Surrogate-model predictions

compound, space group, case, functional, neutral binding energy [eV]
monoclinic HfO2, P21/c, nearest-neighbour configuration of F substituting for O and the C-on-Hf substitution, estimated HSE06, 2.18